Estimates, from a fitted model

Columns: ML-estimated thermal conductivity [W/(m K)]; ML-estimated melting point [kelvins]; ML-estimated volume per atom [Å³]; ML-estimated bulk modulus [GPa]
Ag2SiSe3 = 0.216 934 24.0 46.8
Mn2Ge0.06Si0.94 = 7.0 1485 12.15 148
Dy2Bi = 6.8 2032 28.5 62
ZrAsIr = 5.4 2104 16.68 192
Sb2Pb3Cl16 = 0.60 473 29.2 15.4
PbAl2S4 = 1.35 1315 23.0 32.7
SrBeBiO3F = 1.45 1412 14.38 67
Ni11P0.1As7.9 = 13.5 1256 13.44 143